These calculated values have been blurred a little, so none is exact

crystal & space group & system & method & remark & result \\
\hline
α-quartz SiO2 & P3221 & 1NN complex of F on the O sublattice with a single Zr atom replacing Si & approximate HSE06 & - & E(+1/-1) − E_VBM 5.5 eV \\
HfZrO4 & Pc & nearest-neighbour pair of the Ti-on-Hf substitution and a single C atom replacing O, an ordered alloy & approximate HSE06 & the host may rearrange around C_O–Ti_Hf(+6); C_O–Ti_Hf(+6) may not be converged; the host may rearrange around C_O–Ti_Hf(+4) & +6/+4 level relative to the VBM 2.43 eV \\
β-Ga2O3 & - & substitutional F on the O sublattice beside a F atom occupying an O site & approximate HSE06 & at or just beyond a band edge in HSE06 & transition level above valence band (+2/0) 4.28 eV \\
wurtzite AlN & - & O on N's site next to interstitial H & approximate HSE06 & - & thermodynamic +2/0 level above the valence band 1.96 eV \\
diamond cubic Si & Fd-3m & substitutional Au on the Si site with the Sb-on-Si substitution as its nearest neighbour & approximate HSE06 & - & +1/0 level relative to the VBM -0.06 eV \\
germanium & - & nearest-neighbour pair of an extra O atom between lattice sites and S on the Ge sublattice & approximate HSE06 & - & +2/+1 thermodynamic level (from VBM) 0.97 eV \\
α-Al2O3 & R-3c & C substituting for Al adjacent to the Zn_Al substitutional defect & approximate HSE06 & - & +3/+2 level relative to the VBM 0.42 eV \\
monoclinic ZrO2 & - & C_O-Y_Zr pair & approximate HSE06 & - & ε(+3/+2) − E_V 3.09 eV \\
β-Si3N4 & - & Si at a site normally held by N immediately neighbouring the Ge-on-Si substitution & approximate HSE06 & Ge_Si–Si_N(+1) can rearrange into a lower defect; the host may rearrange around Ge_Si–Si_N(+1); Ge_Si–Si_N can rearrange into a lower defect & thermodynamic +2/+1 level above the valence band 1.9 eV \\